Estimates, from a fitted model

# ML-estimated mean atomic volume [Å³/atom]; ML-estimated bulk modulus [GPa]; ML-estimated Young modulus [GPa]; ML-estimated coefficient of linear thermal expansion [10⁻⁶/K]; ML-estimated heat of formation [eV/atom]
Er4S6Os = 20.6 93 110 10 -1.95
KGaSiO4 = 14.71 55 76 12 -2.72
H4CS2N2Cl2O4 = 13.33 12.8 17 31 -0.46
W2SeO5 = 16.13 58 90 8 -1.84
Ni2PtRhO6 = 10.17 191 180 9 -1.00
FeZn2AsH7O9 = 9.42 63 64 15 -1.33
BaLi2Mn4CoO11 = 10.74 115 150 12 -2.14
Co0.7Pd0.3 = 12.31 187 200 14 -0.02
VAl10.8Ta1.2 = 15.93 114 190 13 -0.20
ReIrOF9 [P21/c] = 14.16 17.2 25 25 -1.83
Pr6Br3O2 = 25.3 55 65 16 -2.15
Pr0.3Gd0.7VO4 = 14.08 117 110 4.7 -3.13
Cl6K3Yb = 31.0 18.5 24 27 -2.42
Ba3MgOsO6 = 15.39 107 120 11 -2.57
LaDy5SO11 = 14.12 136 150 10 -3.48
Sb2C12Se2F21 = 14.69 8.4 11 30 -1.24
GdCuMo2S8 = 21.3 48.7 56 12 -0.90
PSn2Br2 = 28.9 23.5 32 22 -0.59
KCaFeF6 = 15.37 40.1 53 15 -3.23
Ta3Fe2Pt = 14.93 260 280 7.8 -0.33
Ba12AlC18H4 = 20.3 41.1 47 14 -0.28
Cs2Br6S = 33.8 13.5 18 42 -1.01
Sr3AlSe4Br = 28.1 38.1 52 17 -2.00
Zn3H16C3Se4S14N2 [P21/m] = 16.47 13.5 18 24 -0.27
K3In0.25Ga0.75P2 = 30.3 23.0 28 27 -0.56
LuGa3SiB4O14 = 9.61 175 200 6.4 -2.78
Rb7NbP4 [Pmn21] = 35.3 18.0 20 31 -0.57
DyMgBi = 26.8 54 79 15 -0.67
YAg4 = 19.10 88 90 17 -0.21
K3HSiO4 = 15.12 40.1 45 23 -2.30
MgNb5 = 18.50 147 110 8.0 0.05
Ce3Al2Br2 = 27.9 45.5 67 17 -1.19